ML-DFT-r2SCAN predicts that BiMnBaF (P4/nmm) has a saturation magnetization of 0.000 T.

ML-DFT-r2SCAN gives Hg₃PdMo₄Nb₄ (C2/m) a saturation magnetization of 0.017 T.

ML-DFT-r2SCAN predicts that Co5AlGe (P4/mmm) has a saturation magnetization of 1.057 T.

ML-DFT-r2SCAN gives Co4PdSn4 (I4/mmm) a saturation magnetization of 0.038 T.